Neural-network predictions for real and hypothetical materials:

According to ML-r2SCAN, Zn and Mg on each other's sites in MgZnO2 in P3m1 (charge: 0) has a close anti-site pair energy of -0.08 eV. At the ML-r2SCAN level, a single Zn ↔ C site swap in C40H24N6O8Zn2 in P-1, no. 2 (charge: 0) shows a close anti-site pair energy of 2.83 eV. According to ML-r2SCAN, a single H ↔ N site swap in C7H13O8N in P1, no. 1 (charge: 0) has a close anti-site pair energy of 1.03 eV. At the ML-r2SCAN level, a single Ge ↔ Cr site swap in Cr6 Ge6 Y1 in P6/mmm, no. 191 (charge: 0) shows a close anti-site pair energy of 2.38 eV. At the ML-r2SCAN level, a single Mn ↔ Si site swap in Mn5 Si1 in P-3m1, no. 164 (charge: 0) shows a close anti-site pair energy of 0.43 eV. According to ML-r2SCAN, a single Tm ↔ B site swap in B2 C3 Tm1 W2 in Cmmm, no. 65 (charge: 0) has a close anti-site pair energy of 6.78 eV. At the ML-r2SCAN level, a single As ↔ Ni site swap in As1 Ni1 in Pm-3m, no. 221 (charge: 0) shows a close anti-site pair energy of 1.99 eV. At the ML-r2SCAN+rVV10 level, a single Cd ↔ S site swap in Cd1 S1 in Pm, no. 6 (charge: 0) shows a close anti-site pair energy of 5.70 eV. According to ML-r2SCAN, Ce and Ni on each other's sites in Ce2Ni7P4 in Pmn21 (charge: 0) has a close anti-site pair energy of 3.41 eV. According to ML-r2SCAN, a single Na ↔ Tl site swap in Na1 Tl1 in P4/mmm, no. 123 (charge: 0) has a close anti-site pair energy of 0.34 eV. According to ML-r2SCAN, a single Cr ↔ S site swap in Cr2 S3 in R-3, no. 148 (charge: 0) has a close anti-site pair energy of 7.40 eV. According to ML-r2SCAN, a single Ni ↔ V site swap in Ni1 Sb1 V1 in Pnma, no. 62 (charge: 0) has a close anti-site pair energy of 1.33 eV.